Estimates, from a fitted model

For each compound: ML-estimated forbidden gap [electron volts]; ML-estimated atomic volume [Å³]
Cs0.85Rb0.15AsSe2: 1.82 34.0
Er3NbZn3O10: 3.83 12.20
Ba3Bi1.6Yb0.4TeO9: 2.55 16.09
Pb0.55Sr0.45S: 1.90 27.0
TiS6Br2: 1.62 25.0
K3Zn2AsO6: 4.16 15.55
PbSe0.99I0.01: 0.24 28.8
Li3GeAgO4: 3.68 11.27
Be3N1.94As0.06: 3.41 7.07
Na1.48Li2.52GaSbO6: 4.61 10.08
Sn0.5Pb0.5Cl2: 3.77 26.6
Nb2Bi2MgSe9 (No. 36): 0.84 24.5
FeAg0.98Na0.02O2: 1.88 12.44
Mg3Sb0.8Bi1.2: 0.16 27.0
AsOsO: 1.51 13.33
Ba5(InSe4)2: 2.33 31.0
FeN2C2S1.92Cl0.08: 3.20 17.22
AgGeSbSe4: 1.44 25.6
KSnP0.9As0.1S4 (P21/c): 2.49 26.2
Y2ScFeO6: 2.35 11.95
InCd(GeN2)2: 2.09 13.39
CaHo2CuO5: 2.39 12.70
Zn2NaCl0.25F0.75O6: 4.70 12.29
tellurium dichloride (TeCl2): 2.32 29.7